Estimates, from a fitted model

For each compound: ML-estimated polycrystalline bulk modulus [gigapascals]; ML-estimated volume per atom [Å³]; ML-estimated energy of formation [eV/at.]; ML-estimated total thermal conductivity [W/(m K)]
Ho₉.₅IrAl₃.₅ | 62 25.6 -0.46 2.08
SeI | 10 35.6 0.02 0.96
LiMg₂CI₃O₁₂ | 45 13.50 -1.3 1.01
Cd₀.₈₁Zn₀.₁₉O (Fm3̄m) | 150 12.39 -1.4 4.28
GeSb₂S₄ | 27 24.2 -0.31 1.04
Fe₃P₀.₁₅S₀.₈₅ | 140 12.46 -0.23 2.37
Sm2Pt1.6Sn0.4O7 | 190 12.58 -2.4 2.81
RbSb0.08Bi1.92 | 30 37.1 -0.37 11.8
Ce₂Ti₂WHgO₁₁ | 120 13.10 -3.0 1.42
Sr5SeS4 | 53 27.8 -2.4 5.8
TlAlTe2 | 23 30.8 -0.52 0.61
NbTl₃ | 70 23.0 0.16 10.6
Eu₂Te₃ | 42 32.5 -1.6 1.39
Ta₀.₃Mo₀.₇B | 300 10.43 -0.63 45.7
Cs₂Au₃ | 28 31.3 -0.33 14.2
Mg₃B₄H₁₈ | 28 10.05 -0.20 6.2
K₂MnC₄N₄ | 22 18.80 -0.23 2.00
CrNbAlC | 170 12.72 -0.37 23.6
Sc1.2Zr0.5F2.8 (Pm-3m) | 71 14.52 -3.5 2.45
C₀.₄B₀.₆Br₃ (R3̄) | 7.9 29.8 -0.34 1.29
SrYGe₄N₇ | 150 13.08 -0.70 4.39
YCoPd | 120 17.19 -0.54 12.8
CsBe₂B₃O₇ | 50 11.97 -2.8 3.71
NaAg₃(NiO₃)₂ | 90 11.97 -0.71 1.86